ML-HSE06 gives the point defect N_Ga in YGa2BiN4 (yttrium gallium bismuth nitride) (space group #57) (remark: further charges may be stable) a transition level above valence band (0/-1) of 1.7 eV.
ML-r²SCAN gives Fe2MgSnC (iron magnesium tin carbide) (space group #123) a plasma frequency of 2.4 eV.
ML-r²SCAN predicts that the Mn-Cu-Ni compound Mn2Cu3Ni4 (space group #160) has a plasma frequency of 5.3 eV.
ML-r²SCAN+rVV10 predicts that melt-quenched amorphous Sn0.46Ge0.34Si0.2O2 (remark: a learned potential made the glass) has a density of 4.8 g/cm³.